# Surrogate-model predictions for materials that may not exist (not calculations)

O migration by the vacancy mechanism in NiTiO3 (R-3) (charge: -2, path: the easiest) was studied in ML-HSE06 on a learned potential's paths, where its migration barrier equals 0.93 eV.